- KLiScSiO3N in Pmma: ML-r²SCAN+rVV10 bulk modulus K 109 GPa
- amorphous B80Hf12Co8 oxide: ML-r2SCAN (remark: a learned potential made the glass) static dielectric constant 5.29
- LuBi5Te2O7(103) surface in I-4, from the bulk band edges: ML-HSE06 valence band maximum below the vacuum level 4.69 eV
- NaAg2LuF6 in R-3: ML-HSE06 estimated band-gap energy 4.38 eV
- amorphous SiO2/HfO2 with an oxide layer of 75% Eu and 25% Pr: ML-r2SCAN (remark: a learned potential made the glass; this method failed a lab check; the HfO2 is largely crystalline) change in threshold voltage -0.457 V
- Ti6RhGe2 in P-62m: ML-r2SCAN ω_p 2.66 eV
- LaYCu3C in P-1: ML-r2SCAN ω_p 2.93 eV
- hexagonal AlB2(0001)/tetragonal AlGaAs2(100) [zincblende (110)] stack: ML-r²SCAN+rVV10 with HSE06 band edges (remark: this method failed a lab check) n-type Schottky barrier height 0.73 eV